Neural-network predictions for possibly hypothetical materials (not simulated directly):

ML-r²SCAN with spin–orbit coupling gives triclinic C16H11V3Nb2 [P-1] a valence spin splitting of 0.00 meV.

ML-r²SCAN with spin–orbit coupling predicts that monoclinic Bi7InSb8O32 [C2] has a valence spin splitting of 0.01 meV.

ML-r²SCAN with spin–orbit coupling gives monoclinic KLiTa2O6 [C2/c] a valence spin splitting of 0.00 meV.

ML-r²SCAN with spin–orbit coupling predicts that Al2SSe2 [Cc] has a valence spin splitting of 3.89 meV.